Approximate values from a learned model for real and hypothetical materials (not calculations).

compound; symmetry; case; theory; remark; result
Zr2In5Bi3P4; P-421m, tetragonal; -; ML-r²SCAN+rVV10; -; incompressibility 56 GPa
NbSn2 on Cd2SeTe (110); -; -; ML-r²SCAN; -; interfacial energy σ 0.77 J m-2
HfNi2Ga on ZnO (0001); -; -; ML-r²SCAN; -; interfacial energy σ -1.91 J m-2
BaLaAuSe2S; Cmcm, orthorhombic; -; ML-r²SCAN; -; clamped-ion permittivity ε∞ computed with the r2SCAN functional 6.96
Hf3CN; R3m; N migration by the vacancy mechanism, path: the easiest; ML-r²SCAN on a learned potential's paths; -; activation barrier for hopping 3.61 eV
aluminum; -; dilute Ba impurity; ML-r²SCAN; -; solution enthalpy referenced to the pure solute element 3.25 eV
TaNi5; C2/m, monoclinic; -; ML-r²SCAN; -; incompressibility 234 GPa
LaPd2Al3; Cmcm, orthorhombic; point defect V_{Al}^{0}, under aluminum-rich conditions; ML-r²SCAN; -; ΔEf 2.13 eV
BiScThBTe2; P3m1, trigonal; -; ML-r²SCAN; -; formation enthalpy -0.92 eV atom⁻¹
amorphous Hf48La25Si14Zr13 oxide; -; -; ML-r²SCAN with HSE06's shift; "a learned potential made the glass; this method failed a lab check"; estimated Tauc bandgap Eg 5.53 eV
NiAl(110) on YF3(001) (β-YF3 structure); -; -; ML-r²SCAN+rVV10 with HSE06 band edges; -; n-type SBH 3.84 eV
praseodymium oxytelluride; Fdd2, orthorhombic; point defect Tb_{Pr}; an ML model of the study of a defect (r²SCAN, against HSE06's band edges); further charges may be stable; ΔHf of the defect at EF = E_VBM + Eg/2 in its most favorable growth limit 0.04 eV